Surrogate-model predictions for real and hypothetical materials (not first-principles results).

Task: estimate the ML-r²SCAN+D3 result for amorphous Si0.46As0.06Se0.48 (remark: a learned potential made the glass).
Answer: formation energy -0.27 eV/atom

Q: What does ML-r²SCAN+D3 give for amorphous Mg0.19In0.04Te0.66S0.11 (remark: a learned potential made the glass)?
A: The formation energy is -0.32 eV/atom.

Task: estimate the ML-r²SCAN result for amorphous Al50Y41Si9 oxide (remark: a learned potential made the glass).
Answer: formation energy -3.39 eV/atom

Q: What does ML-r²SCAN give for amorphous Ti0.5Y0.26Si0.24O1.87 (remark: a learned potential made the glass)?
A: The formation energy is -3.18 eV/atom.

Task: estimate the ML-r²SCAN result for amorphous SiAlTaOxNy (Si:Al:Ta = 67:19:14, O:N = 85:15) (remark: a learned potential made the glass).
Answer: formation energy -2.60 eV/atom

Q: What does ML-r²SCAN+D3 give for amorphous Al0.18Ga0.12Te0.7 (remark: a learned potential made the glass)?
A: The formation energy is -0.21 eV/atom.

Task: estimate the ML-r²SCAN result for amorphous SiTiOxNy (Si:Ti = 52:48, O:N = 77:23) (remark: a learned potential made the glass).
Answer: formation energy -2.45 eV/atom

Q: What does ML-r²SCAN+D3 give for amorphous Si0.32As0.14Se0.54 (remark: a learned potential made the glass)?
A: The formation energy is -0.28 eV/atom.